Ca4La3MgP3Rh9 (P-1); ML-r2SCAN meta-GGA; plasma frequency ω_p 2.27 eV
Hf3Ta5NiRuC5 (F-43m); ML-r2SCAN meta-GGA; plasma frequency ω_p 2.60 eV
monoclinic La₄CuP₄O (C2/m); ML-r2SCAN meta-GGA; plasma frequency ω_p 1.09 eV
orthorhombic La₆Mg₃Sc₁₁Si₂Te₁₈ (Fddd); ML-r²SCAN+rVV10; plasma frequency ω_p 2.41 eV
La3Pd4Cu2 (C2/m); ML-r2SCAN meta-GGA; plasma frequency ω_p 3.52 eV
orthorhombic Ho₉Cu₁₂Si₈Se₄ (Immm); ML-r2SCAN meta-GGA; plasma frequency ω_p 2.44 eV
K4MgTi3S8 (R-3m); ML-r2SCAN meta-GGA; plasma frequency ω_p 1.08 eV
Mg2Nb6InSn12 (I4/mmm); ML-r2SCAN meta-GGA; plasma frequency ω_p 2.28 eV
tetragonal La₃Al₂₀Fe₂₇Co₁₈Ag₂ (I4/mcm); ML-r2SCAN meta-GGA; plasma frequency ω_p 2.78 eV
monoclinic ScCr₃As₃ (C2/m); ML-r²SCAN+rVV10; plasma frequency ω_p 1.70 eV
CuPtTe2 (P-3m1); ML-r2SCAN meta-GGA; plasma frequency ω_p 5.79 eV
rhombohedral Sb₄Te₃ (R3̄m); ML-r²SCAN+rVV10; plasma frequency ω_p 1.02 eV
monoclinic Zr₂Zn₂Sn (C2/m); ML-r2SCAN meta-GGA; plasma frequency ω_p 2.78 eV
orthorhombic Sr₃Rh₂Sb₂ (Pbcm); ML-r2SCAN meta-GGA; plasma frequency ω_p 1.52 eV
Dy6Zn23 (Fm-3m); ML-r2SCAN meta-GGA; plasma frequency ω_p 3.09 eV
orthorhombic Sc₅Be₄ZnCo₂Rh₆ (Immm); ML-r2SCAN meta-GGA; plasma frequency ω_p 3.12 eV
triclinic TiV₂Te₆ (P1̄); ML-r²SCAN+rVV10; plasma frequency ω_p 1.46 eV
BaCa2LaPd (P-1); ML-r2SCAN meta-GGA; plasma frequency ω_p 1.73 eV
orthorhombic ZrAgZn₁₄ (Amm2); ML-r2SCAN meta-GGA; plasma frequency ω_p 4.60 eV
monoclinic Sc₅V₂GaSn₂N₂ (C2/m); ML-r2SCAN meta-GGA; plasma frequency ω_p 1.56 eV
tetragonal Sr₂Mn₃Ga₄Ge (P4/mmm); ML-r2SCAN meta-GGA; plasma frequency ω_p 2.68 eV
triclinic Y₄Al₅Cu₁₀Sn₆Rh₁₅ (P1); ML-r2SCAN meta-GGA; plasma frequency ω_p 2.72 eV
UAs2 (Pnma); ML-r2SCAN meta-GGA; plasma frequency ω_p 1.03 eV
tetragonal Mg₂Ni₄SnSb (P4/mmm); ML-r2SCAN meta-GGA; plasma frequency ω_p 5.67 eV
V3Ni2Ru (P4/nmm); ML-r2SCAN meta-GGA; plasma frequency ω_p 3.61 eV
monoclinic Au₆In₂Ge (C2/m); ML-r2SCAN meta-GGA; plasma frequency ω_p 6.02 eV
trigonal Mn₃InSb₂O₉ (P3̄m1); ML-r2SCAN meta-GGA; plasma frequency ω_p 1.25 eV
orthorhombic La₁₈ZnNi₅Pd₁₅ (C222₁); ML-r2SCAN meta-GGA; plasma frequency ω_p 2.47 eV
ScPtGaAl (C2/m); ML-r2SCAN meta-GGA; plasma frequency ω_p 3.97 eV
orthorhombic NiRu₁₅P₄ (Cmmm); ML-r2SCAN meta-GGA; plasma frequency ω_p 3.31 eV
tetragonal Nb₄ZnB (P4/mcc); ML-r2SCAN meta-GGA; plasma frequency ω_p 3.39 eV
orthorhombic Sr₈Al₂Sn₆Pd₅Au₃ (Fmm2); ML-r2SCAN meta-GGA; plasma frequency ω_p 2.79 eV